Surrogate-model predictions

When W_Hf-Lu_Hf in HfO2 [Pca21] is calculated with ML-estimated HSE06, the binding energy E_b for Lu_Hf^{1-} + W_Hf^{4-} ⇌ (Lu_Hf–W_Hf)^{5-} (positive means attraction) is -0.38 eV.
We ran ML-estimated HSE06 on Na_Zr-La_Zr in HfZrO4 [Pc] (ordered alloy) and found that its binding energy E_b for La_Zr^{1+} + Na_Zr^{1+} ⇌ (La_Zr–Na_Zr)^{2+} (positive means attraction) is 0.7 eV.
When W_Zr-Ba_Zr in baddeleyite (ZrO2) is calculated with ML-estimated HSE06, the binding energy E_b for Ba_Zr^{1+} + W_Zr^{2+} ⇌ (Ba_Zr–W_Zr)^{3+} (positive means attraction) is -0.17 eV.
We ran ML-estimated HSE06 on Ni_i-Sc_Si in diamond cubic Si [Fd-3m] and found that its binding energy E_b for Sc_Si^{1-} + Ni_i^{0} ⇌ (Sc_Si–Ni_i)^{1-} (positive means attraction) is 0.24 eV.
We ran ML-HSE06 on F_i-C_Ge in hexagonal GeO2 and found that its binding energy E_b for C_Ge^{0} + F_i^{1-} ⇌ (C_Ge–F_i)^{1-} (positive means attraction) is 0.23 eV.
When Cl_Si-As_Si in 4H-SiC is calculated with ML-predicted HSE06, the binding energy E_b for neutral pair from neutral constituents (positive means attraction) is 1.43 eV.
When Cu_i-Zr_Zn in zincite (ZnO) is calculated with ML-predicted HSE06, the binding energy E_b for Zr_Zn^{2+} + Cu_i^{1+} + 2 e⁻ ⇌ (Zr_Zn–Cu_i)^{1+} (positive means attraction) is -0.48 eV.
When Na_i-Mn_Mg in periclase (MgO) is calculated with surrogate HSE06, the binding energy E_b for E_F at the CBM (positive means attraction) is 0.88 eV.
When C on Si's site next to interstitial Li in alpha-quartz SiO2 [P3221] is calculated with ML-predicted HSE06, the binding energy E_b for neutral pair from neutral constituents (positive means attraction) is 1.89 eV.
When N_i-F_i in 2H-WSe2 is calculated with ML-estimated HSE06, the binding energy E_b for E_F at the VBM (positive means attraction) is 1.14 eV.
We ran surrogate HSE06 on Y_Hf-Na_Si in HfSiO4 [I41/amd] and found that its binding energy E_b for neutral pair from neutral constituents (positive means attraction) is 1.42 eV.
When Y_Ga-Be_Ga in zincblende GaAs [F-43m] is calculated with ML-HSE06, the binding energy E_b for neutral pair from neutral constituents (positive means attraction) is 0.13 eV.
We ran ML-estimated HSE06 on Be_i-Mg_Ga in cubic GaSb and found that its binding energy E_b for E_F at the CBM (positive means attraction) is 0.2 eV.
We ran estimated HSE06 on Sn_Al-Ga_Al in θ-Al2O3 and found that its binding energy E_b for E_F at the VBM (positive means attraction) is 0 eV.
We ran ML-estimated HSE06 on Fe_i-C_B in zincblende BN and found that its binding energy E_b for C_B^{1+} + Fe_i^{1+} ⇌ (C_B–Fe_i)^{2+} (positive means attraction) is -0.53 eV.
We ran surrogate HSE06 on Mn on Ga's site next to Y on Ga's site in wurtzite GaN [P63mc] and found that its binding energy E_b for Mn_Ga^{1-} + Y_Ga^{0} ⇌ (Mn_Ga–Y_Ga)^{1-} (positive means attraction) is 0.08 eV.